Q: What does ML-r2SCAN give for Co2Ce2O7 (cobalt cerium oxide) (space group Fd-3m)?
A: The r2SCAN band gap without spin-orbit coupling is 0.72 eV.

Task: estimate the ML-r2SCAN result for La2ZrN2Se2 (space group I4/mmm).
Answer: r2SCAN band gap without spin-orbit coupling 0.99 eV

Task: estimate the ML-r2SCAN result for Li2TlPBr6 (space group R-3).
Answer: r2SCAN band gap without spin-orbit coupling 2.22 eV

Task: estimate the ML-r2SCAN result for SrHg3Br8 (strontium mercury bromide) (space group P-4).
Answer: r2SCAN band gap without spin-orbit coupling 2.46 eV

Q: What does ML-r2SCAN give for LaSc3ZnIn4Se12 (space group P-1)?
A: The r2SCAN band gap without spin-orbit coupling is 0.95 eV.

Task: estimate the ML-r2SCAN result for NaAgHgS2 (sodium silver mercury sulfide) (space group I-4m2).
Answer: r2SCAN band gap without spin-orbit coupling 0.45 eV

Task: estimate the ML-r2SCAN result for Sr(SCN)Cl (space group Pnma).
Answer: r2SCAN band gap without spin-orbit coupling 4.64 eV

Q: What does ML-r2SCAN give for H23C17I2ClO5 (space group P-1)?
A: The r2SCAN band gap without spin-orbit coupling is 3.49 eV.

Task: estimate the ML-r2SCAN result for Ca5P3H (space group P63/mcm).
Answer: r2SCAN band gap without spin-orbit coupling 0.91 eV

Q: What does ML-r2SCAN give for Sr3Y2Ga12PbI17 (space group I4/m)?
A: The r2SCAN band gap without spin-orbit coupling is 0.65 eV.

Q: What does ML-r2SCAN give for KH3P2O6 (space group P21/c)?
A: The r2SCAN band gap without spin-orbit coupling is 6.55 eV.

Task: estimate the ML-r2SCAN result for Ac2Ga(SH)S4 (space group Cmc21).
Answer: r2SCAN band gap without spin-orbit coupling 2.03 eV